A fitted model's guesses for possibly hypothetical materials

According to ML-DFT-r2SCAN, Al3Mo on amorphous ZrO2 (remark: a learned potential made the glass) has a unrelaxed work of separation of 1.90 J/m².
At the ML-DFT-r2SCAN level, a NbCr2/InAlP2 (001) stack shows an interface energy of 0.24 J/m².
At the ML-DFT-r2SCAN level, La2Zr2O7 in P21 shows a mean electron effective mass of 2.60 electron masses.
At the ML-DFT-r2SCAN level, the BaMgCdSb2 (001) surface in Pnma shows an ionization potential of 3.84 eV.